All values below are estimates from a machine-learned model of what the named method would give, not calculations or measurements. Some random noise has been added.

Estimated HSE06 | substitutional Cd on the Si site adjacent to substitutional H on the N site (Cd_Si–H_N) in β-silicon nitride | binding energy (positive if they attract) (between neutral defects) | 3.9 eV
Property: association energy for neutral pair from neutral constituents (positive = bound); system: Sr on Si's site next to interstitial H in diamond cubic Si (Fd-3m); estimated HSE06 value: about 2.1 eV.
Result for interstitial carbon bound to a vacant site bordered by two Bi in substitutional positions in diamond cubic Si (Fd-3m) (remark: all defects neutral), estimated HSE06 level, binding energy of the added interstitial: 3.3 eV.
Modelling the C3V cluster in diamond-cubic germanium (Fd-3m) with the Cr_i defect attached with estimated HSE06, one finds that the incremental binding energy (separate cluster and interstitial minus the combined complex, all neutral) is 4.0 eV.
Entry for the Co_{Ca}–Mn_{i} pair in fluorite calcium fluoride: estimated HSE06 binding energy (positive if they attract) (between neutral defects) = 3.6 eV.
The estimated r2SCAN+rVV10 value of the relaxed work of separation (impurity left on the energetically preferred surface) for the Cr(110)/YAlO3(001) interface with 2.6 atoms/nm² of nitrogen (remark: this method failed a lab check: a work of adhesion's change between two substrates) is 2.2 J/m^2.
For the binding energy (positive = bound) for neutral defects of the S–Zr complex (S$_\text{i}$–Zr$_\text{i}$) in zinc blende Si$_{0.5}$Ge$_{0.5}$ (F$\bar{4}$3m, ordered arrangement of the alloy atoms), estimated HSE06 yields 1.1 eV.
In the case of a complex of one vacancy and two C and two In on adjoining lattice sites in diamond cubic Si (Fd-3m), the total association energy (energy released when the vacancy and all dopants come together, all species neutral) from estimated HSE06 is about 3.85 eV.
For the binding energy for neutral pair from neutral constituents (positive = bound) of a pair made of substitutional P on the Si site and B at an interstitial site in zinc-blende SiGe (F$\bar{4}$3m, ordered alloy structure), estimated HSE06 yields 2.2 eV.
In the estimated HSE06 description of a defect pair of lithium in an interstitial position and zinc in an interstitial position in AlN, the pair binding energy (neutral pair from neutral constituents, positive means attraction) is 1.4 eV.
With estimated r2SCAN+rVV10, the work of separation for the Pt(111)/PtCoO2(01-12) stack with 1.1e15 atoms/cm² of fluorine between the layers (remark: this method has passed no lab check, and failed one on pairs that react) is 2.00 J/m^2.
Within estimated r2SCAN+rVV10, the separation energy per unit area (after relaxation, impurity kept on the side that minimizes the energy) for TiC(110) coated with Cu(001), with nitrogen at 0.58 monolayer coverage at the boundary (remark: this method has passed no lab check, and failed one on pairs that react) comes to about 1.79 J/m^2.
Entry for nitrogen at a site normally held by Si placed at the NbGe2 (CrSi2 type)-on-Si(100) interface (remark: an idealized interface): estimated r²SCAN interfacial segregation energy (energy at the preferred interface site, taking the semiconductor interior as zero) = -2.25 eV.
Based on estimated r²SCAN, the best-site segregation energy for interstitial molybdenum in the interfacial region of VN/Si(110) (remark: an idealized interface) is estimated at -0.6 eV.
The estimated r²SCAN segregation energy (final minus initial energy as the dopant leaves the semiconductor interior for the best interface site) for the tantalum interstitial at an interface site in the TaB2/Si(111) stack (remark: an idealized interface) is -2.4 eV.
The complex binding energy for neutral defects (positive if bound) for a complex of calcium at the germanium position and a lithium interstitial defect in zinc-blende Si0.5Ge0.5 (ordered alloy phase), according to estimated HSE06, is 1.87 eV.
The complex binding energy (neutral pair from neutral constituents, energy cost of separating the pair) that estimated HSE06 assigns to an Alᵢ-Cuᵢ pair in zincblende SiGe (F-43m, an ordered alloy) is 0.3 eV.
System: the B_Si substitutional defect at the boundary between SiGe(100) and a film of V3Si (A15) (remark: an idealized interface); functional: estimated r²SCAN; segregation energy (final minus initial energy as the dopant leaves the semiconductor interior for the best interface site): about -1.7 eV.
